Estimated by a model fitted to DFT

surrogate r2SCAN+rVV10 predicts that Pnma Co₂Si (101)/Im3̄m Mo (110) has a work of interfacial separation of 5.3 J m-2.
surrogate r2SCAN+rVV10 predicts that Fm3̄m LaH₂ (111)/P4/mmm Ba₂Nb₅O₉ (001) has a work of interfacial separation of 1.4 J m-2.
surrogate r2SCAN+rVV10 predicts that I4/mmm WSi₂ (101)/Cmcm NbB (111) has a work of interfacial separation of 3.8 J m-2.
surrogate r2SCAN+rVV10 predicts that P6₃/mmc Ta₃AlC₂ (0001)/Cmc2₁ Ge₂ON₂ (010) (remark: this method failed a lab check: work of separation) has a work of interfacial separation of 4.3 J m-2.
surrogate r2SCAN+rVV10 predicts that Cmcm NiB (111)/Im3̄m Fe (110) has a work of interfacial separation of 4.7 J m-2.
surrogate r2SCAN+rVV10 gives F4̄3m CuI (100)/Pnnm RuP₂ (101) a work of interfacial separation of 0.9 J m-2.
surrogate r2SCAN+rVV10 predicts that Pm3̄m LuPd (111)/P4₂/nmc HfO₂ (001) (remark: this method failed a lab check: work of separation) has a work of interfacial separation of 1.7 J m-2.
surrogate r2SCAN+rVV10 predicts that Fm3̄m LiBr (100)/I4̄2m Cu₂ZnGeSe₄ (101) has a work of interfacial separation of 0.2 J m-2.